| formula | symmetry | case | method | defect formation energy [eV] |
|---|---|---|---|---|
| SV | #194 | neutral S vacancy, S-rich | ML-r2SCAN meta-GGA | 4.43 |